Estimated by a model fitted to DFT

Pm-3m ScAl3(100) on P21/c MoO2(010) was studied in ML-predicted r2SCAN+rVV10, where its work of separation equals 2.58 J/m².
rhombohedral antimony (0001) on top of tetragonal niobium phosphide (103) was studied in ML-predicted r2SCAN+rVV10, where its work of separation equals 0.87 J/m².
Within ML-predicted r2SCAN+rVV10, tetragonal pentatungsten trisilicide (110) on top of rhombohedral KLaTe₂ (101̄4) (remark: this method failed a lab check: work of separation) is found to have a work of separation of 1.1 J/m².
cubic ruthenium aluminide (110) on top of tetragonal copper aluminum disulfide (110) was studied in ML-predicted r2SCAN+rVV10 (remark: this method failed a lab check: work of separation), where its work of separation equals 1.93 J/m².
Within ML-predicted r2SCAN+rVV10, trigonal dititanium oxide (0001) on top of rhombohedral ferric oxide (0001) (remark: this method failed a lab check: work of separation) is found to have a work of separation of 3.85 J/m².
Within ML-predicted r2SCAN+rVV10, hexagonal SrP (101̄0) on top of orthorhombic antimony selenide (100) is found to have a work of separation of 0.79 J/m².
Within ML-predicted r2SCAN+rVV10, chalcopyrite copper indium telluride (110) on top of rhombohedral BiAlO₃ (112̄0) is found to have a work of separation of 0.88 J/m².
orthorhombic zirconium monosilicide (111) on top of tetragonal Nb₄O₅ (101) was studied in ML-predicted r2SCAN+rVV10, where its work of separation equals 2.48 J/m².
orthorhombic Hf₃AlN (001) on top of rhombohedral La₂GeI₂ (0001) was studied in ML-predicted r2SCAN+rVV10 (remark: this method failed a lab check: work of separation), where its work of separation equals 0.68 J/m².
R-3c GaF3(01-12) on P-31m SrSb2O6(10-11) was studied in ML-predicted r2SCAN+rVV10, where its work of separation equals 1.13 J/m².
hexagonal beryllium (0001) on top of trigonal germanium dioxide (101̄0) was studied in ML-predicted r2SCAN+rVV10 (remark: this method failed a lab check: work of separation), where its work of separation equals 2.63 J/m².
Within ML-predicted r2SCAN+rVV10, fcc silver (111) on top of trigonal platinum diselenide (0001) is found to have a work of separation of 0.93 J/m².
Within ML-predicted r2SCAN+rVV10, Fm-3m ZrN(100) on P-3m1 MgCl2(0001) (remark: this method failed a lab check: work of separation) is found to have a work of separation of 0.57 J/m².
I41/amd YSi2(001) on Fm-3m Co2MnGa(100) was studied in ML-predicted r2SCAN+rVV10, where its work of separation equals 4.81 J/m².
trigonal zirconium disulfide (0001) on top of rhombohedral aluminum fluoride (0001) was studied in ML-predicted r2SCAN+rVV10, where its work of separation equals 0.15 J/m².
Within ML-predicted r2SCAN+rVV10, orthorhombic scandium monosilicide (111) on top of rhombohedral Ti₅Al₂C₃ (0001) is found to have a work of separation of 3.38 J/m².
I4/mcm Nb5Si3(100) on I4/mmm In(110) was studied in ML-predicted r2SCAN+rVV10, where its work of separation equals 2.58 J/m².
F-43m Li2AgSb(110) on Pnma PrScO3(100) was studied in ML-predicted r2SCAN+rVV10, where its work of separation equals 0.98 J/m².
Within ML-predicted r2SCAN+rVV10, P-6m2 NbN(10-10) on Fm-3m SnF3(100) (remark: this method failed a lab check: work of separation) is found to have a work of separation of 0.81 J/m².
I4/mmm In(101) on I4mm BaSrTi2O6(100) [perovskite (110)] was studied in ML-predicted r2SCAN+rVV10 (remark: this method failed a lab check: work of separation), where its work of separation equals 0.76 J/m².
Within ML-predicted r2SCAN+rVV10, rock-salt thorium monophosphide (100) on top of rhombohedral RbHoS₂ (0001) (remark: this method failed a lab check: work of separation) is found to have a work of separation of 0.17 J/m².
Within ML-predicted r2SCAN+rVV10, tetragonal Nb₅Se₄ (100) on top of cubic rubidium calcium fluoride (100) (remark: this method failed a lab check: work of separation) is found to have a work of separation of 0.22 J/m².
Within ML-predicted r2SCAN+rVV10, cubic zirconium carbide (100) on top of α-MoGe₂ (101) is found to have a work of separation of 2.36 J/m².
Within ML-predicted r2SCAN+rVV10, P63/mmc Hf(10-10) on Immm V3B4(001) is found to have a work of separation of 4.62 J/m².
Within ML-predicted r2SCAN+rVV10, P-3m1 Ni2In3(0001) on I41/a CaWO4(001) (remark: this method failed a lab check: work of separation) is found to have a work of separation of 0.45 J/m².
Within ML-predicted r2SCAN+rVV10, rhombohedral Pt₂Te₃ (0001) on top of C15 NdMg₂ (111) is found to have a work of separation of 1.75 J/m².
In(101) on PdSi(111) (MnP structure) was studied in ML-predicted r2SCAN+rVV10 (remark: this method has passed no lab check, and failed one on pairs that react), where its work of separation equals 1.68 J/m².
Within ML-predicted r2SCAN+rVV10, P-3m1 PtSe2(0001) on Pm-3n Mo3Ge(100) is found to have a work of separation of 2.05 J/m².
Within ML-predicted r2SCAN+rVV10, cubic actinium dihydride (111) on top of zircon-type terbium vanadate (100) (remark: this method failed a lab check: work of separation) is found to have a work of separation of 1.46 J/m².
orthorhombic chromium monoboride (010) on top of hexagonal YCu₅ (101̄0) was studied in ML-predicted r2SCAN+rVV10, where its work of separation equals 3.39 J/m².
Within ML-predicted r2SCAN+rVV10, hexagonal Hf₅Si₃ (101̄0) on top of tetragonal silver tetrafluoroaurate (110) (remark: this method failed a lab check: work of separation) is found to have a work of separation of 6.14 J/m².
monoclinic tantalum diantimonide (001) on top of β-TeO₃ (101̄1) was studied in ML-predicted r2SCAN+rVV10 (remark: this method failed a lab check: work of separation), where its work of separation equals 5.57 J/m².